Machine-learning estimates, not calculations

cubic Y₂O₃, Zn_Y-Zn_Y associate by ML-predicted HSE06 → pair binding energy (energy cost of separating the pair) for (Zn_Y–Zn_Y)⁴⁻ from Zn_Y³⁻ + Zn_Y⁻ -0.28 eV
ordered zinc-blende InGaAs₂, titanium interstitial migration, q = +1 by ML-estimated r²SCAN → migration barrier 0.96 eV
diamond cubic Si (Fd-3m), Ti_Si-Te_Si associate by surrogate HSE06 → pair binding energy (energy cost of separating the pair) for Fermi level in the middle of the gap 0.49 eV
hexagonal La2O3 (P-3m1), Fe on La's site next to Sn on La's site by estimated HSE06 → pair binding energy (energy cost of separating the pair) for (Fe_La–Sn_La)²⁺ from Fe_La⁺ + Sn_La⁺ 0.21 eV
m-ZrO₂, Sc_Zr-As_Zr associate by ML-estimated HSE06 → pair binding energy (energy cost of separating the pair) for neutral defects 3.18 eV
zinc-blende InP, nickel interstitial migration, q = +2 by surrogate r²SCAN → migration barrier 0.89 eV
alpha-quartz SiO2 (P3221), interstitial Na next to interstitial O by surrogate HSE06 → pair binding energy (energy cost of separating the pair) for (Naᵢ–Oᵢ)⁻ from Naᵢ⁺ + Oᵢ²⁻ 2.9 eV
C (Fd-3m), Ca migration by the vacancy mechanism, diamond-cubic, on C's site, paired with a vacancy of C, charge -2 by surrogate HSE06 → migration barrier 9.23 eV
zinc-blende GaAs, Mg_Ga-Li_Ga associate by surrogate HSE06 → pair binding energy (energy cost of separating the pair) for Fermi level in the middle of the gap -0.53 eV
monoclinic HfO₂ (P2₁/c), Nb_Hf-As_Hf associate by ML-predicted HSE06 (remark: shallow levels aren't counted) → trap depth Ec − Et (-/2-) 1.06 eV
β-Si₃N₄, Sn_Si-B_Si associate by surrogate HSE06 (remark: shallow levels aren't counted) → trap level Et − Ev (-/3-) 4.69 eV
monoclinic HfZrO₄ (Pc), Ti_Hf-Ca_Zr associate, ordered alloy by ML-HSE06 → pair binding energy (energy cost of separating the pair) for (Ca_Zr–Ti_Hf)⁰ from Ca_Zr⁰ + Ti_Hf⁰ 0.46 eV
3C-SiC, tin interstitial migration, q = +1 by surrogate HSE06 → migration barrier 3.37 eV
2H-MoS₂, Feᵢ-Nb_Mo associate by ML-estimated HSE06 (remark: shallow levels aren't counted) → trap level Et − Ev (+/0) 0.84 eV
zinc-blende ZnS (F-43m), Cuᵢ-V_S associate by surrogate HSE06 → pair binding energy (energy cost of separating the pair) for (V_S–Cuᵢ)³⁺ from V_S²⁺ + Cuᵢ⁺ -0.51 eV
ZnTe (F-43m), B migration by the vacancy mechanism, zinc-blende, on Zn's site, paired with a vacancy of Zn, charge -1 by estimated HSE06 → migration barrier 1.9 eV
c-In₂O₃, V_In-P_In associate by estimated HSE06 → pair binding energy (energy cost of separating the pair) for (P_In–V_In)²⁺ from P_In²⁺ + V_In⁰ 1.38 eV
θ-Al₂O₃, V_O-mediated As_O diffusion, q = -1 by ML-HSE06 → migration barrier 4.35 eV
Si2N2O (Cmc21), Al on Si's site next to As on N's site by ML-estimated HSE06 → pair binding energy (energy cost of separating the pair) for Fermi level in the middle of the gap -0.08 eV
TiC (Fm-3m), Nb migration by the vacancy mechanism, rock-salt, on Ti's site, paired with a vacancy of Ti by surrogate r²SCAN → migration barrier 5.61 eV
zinc-blende CdTe (F-43m), Mg_Cd-Al_Cd associate by ML-predicted HSE06 → pair binding energy (energy cost of separating the pair) for (Al_Cd–Mg_Cd)⁺ from Al_Cd⁺ + Mg_Cd⁰ 0.06 eV
tetragonal HfSiO₄ (I4₁/amd), V_O-Re_Hf associate by ML-predicted HSE06 → pair binding energy (energy cost of separating the pair) for (Re_Hf–V_O)⁰ from Re_Hf⁰ + V_O⁰ 0.99 eV
Ge-I, Liᵢ-Clᵢ associate by surrogate HSE06 (remark: shallow levels aren't counted) → trap level Et − Ev (2+/+) 0.37 eV
WSe2 (P63/mmc), Ru migration by the interstitial mechanism, bulk 2H, charge +1 by ML-estimated HSE06 → migration barrier 1.37 eV
cuprite Cu₂O, iron interstitial migration, q = +3 by ML-predicted HSE06 → migration barrier 0.65 eV
zinc-blende SiGe (F-43m), P on Si's site next to interstitial Li, an ordered alloy by ML-estimated HSE06 → pair binding energy (energy cost of separating the pair) for (P_Si–Liᵢ)⁰ from P_Si⁺ + Liᵢ⁺ + 2 e⁻ 0.15 eV
rhombohedral LaAlO₃, manganese interstitial migration, q = 0 by surrogate r²SCAN → migration barrier 1.58 eV
cubic GaP, Niᵢ-Zn_Ga associate by surrogate HSE06 → pair binding energy (energy cost of separating the pair) for (Zn_Ga–Niᵢ)⁰ from Zn_Ga⁻ + Niᵢ⁺ 0.62 eV
AlN (P63mc), Se migration by the interstitial mechanism, wurtzite, charge -2 by ML-HSE06 → migration barrier 1.34 eV
alpha-quartz GeO2 (P3121), C on O's site next to Ti on Ge's site by ML-estimated HSE06 → pair binding energy (energy cost of separating the pair) for Fermi level at the host's own trapped hole's level 1.56 eV
c-BN, Crᵢ-Si_B associate by estimated HSE06 → pair binding energy (energy cost of separating the pair) for (Si_B–Crᵢ)⁻ from Si_B⁰ + Crᵢ⁻ 2.34 eV
fluorite CeO₂, Zn_Ce-Ti_Ce associate by estimated HSE06 → pair binding energy (energy cost of separating the pair) for Fermi level in the middle of the gap 0.48 eV